C on O's site in Ba3SiO5 in I4/mcm (in the growth that favours it most) was studied in ML-r2SCAN with HSE06 band edges (remark: further charges may be stable), where its defect formation energy at mid-gap equals 3.26 eV.